Estimated by a model fitted to DFT

| formula | functional | remark | result |
|---|---|---|---|
| AlB2-type YSi2(11-20) on tetragonal TaO2(110) | ML-estimated r²SCAN+rVV10 | - | interface separation energy 1.47 J/m2 |
| monoclinic Pd7Se2(001) on orthorhombic Pd2B(010) | ML-estimated r²SCAN+rVV10 | - | interface separation energy 3.13 J/m2 |
| α-Bi2Ti4O11(20-1) on GaSe(0001) (P63/mmc) | ML-estimated r²SCAN+rVV10 | - | interface separation energy 0.22 J/m2 |
| NaCl-type ThGe(100) on monoclinic Ni3Sn4(001) | ML-estimated r²SCAN+rVV10 | - | interface separation energy 1.92 J/m2 |
| hexagonal V2AlC(10-10) on cubic CdTe(110) | ML-estimated r²SCAN+rVV10 | this method failed a lab check: work of separation | interface separation energy 0.68 J/m2 |
| cubic LaSe(100) on orthorhombic ZrGe2(010) | ML-estimated r²SCAN+rVV10 | - | interface separation energy 2.15 J/m2 |
| SnO2(101) with a Be(0001) overlayer | ML-estimated r²SCAN+rVV10 | this method failed a lab check: a work of adhesion's change between two substrates | work of interfacial separation per unit area 2.84 J/m2 |
| P4/nmm BiOI(001) on P-4m2 InGaP2(100) [zincblende (110)] | ML-estimated r²SCAN+rVV10 | - | interface separation energy 0.27 J/m2 |
| fcc Ag(110) on orthorhombic CaZrO3(001) | ML-estimated r²SCAN+rVV10 | this method failed a lab check: work of separation | interface separation energy 0.91 J/m2 |
| C15 LuIr2(100) on cubic InP(100) | ML-estimated r²SCAN+rVV10 | this method failed a lab check: work of separation | interface separation energy 3.25 J/m2 |
| trigonal ZrTe2(0001) on orthorhombic Pt2Ge3(100) | ML-estimated r²SCAN+rVV10 | - | interface separation energy 0.99 J/m2 |
| cubic LaNi2(100) on tetragonal Ba3SiO5(001) | ML-estimated r²SCAN+rVV10 | this method failed a lab check: work of separation | interface separation energy 1.5 J/m2 |
| tetragonal Cu2ZnSiTe4(110) on cubic InAs(110) | ML-estimated r²SCAN+rVV10 | - | interface separation energy 0.67 J/m2 |
| Pm-3m ThTe(110) on P-6m2 MoP(0001) | ML-estimated r²SCAN+rVV10 | - | interface separation energy 3.14 J/m2 |
| 1:2 ordered perovskite Ba3MgNb2O9(0001) on trigonal MgAl2C2(0001) | ML-estimated r²SCAN+rVV10 | - | interface separation energy 1.56 J/m2 |
| hexagonal MgTe(11-20) on cubic CuCl(110) | ML-estimated r²SCAN+rVV10 | - | interface separation energy 0.41 J/m2 |
| P63/mmc Zr(10-11) on I4/mmm TiGa3(101) | ML-estimated r²SCAN+rVV10 | - | interface separation energy 3.41 J/m2 |
| cubic Ta3Al2C(100) on SiO2(001) (I-42d) | ML-estimated r²SCAN+rVV10 | this method failed a lab check: work of separation | interface separation energy 2.78 J/m2 |
| cubic ScS(100) on orthorhombic Ir2Si(001) | ML-estimated r²SCAN+rVV10 | - | interface separation energy 2.34 J/m2 |
| P6/mmm YbSi2(10-11) on Pm-3m AuZn(111) | ML-estimated r²SCAN+rVV10 | - | interface separation energy 1.88 J/m2 |
| Pm-3m PrMg(100) on R-3m Ti8C5(01-12) | ML-estimated r²SCAN+rVV10 | - | interface separation energy 1.9 J/m2 |
| P63mc ZnO(10-10) on R-3m RbErO2(0001) | ML-estimated r²SCAN+rVV10 | - | interface separation energy 0.44 J/m2 |
| trigonal Te(10-10) on tetragonal MgSiAs2(001) | ML-estimated r²SCAN+rVV10 | - | interface separation energy 0.93 J/m2 |
| P4/mmm FePt(101) on P6/mmm CoSn(0001) | ML-estimated r²SCAN+rVV10 | - | interface separation energy 4.25 J/m2 |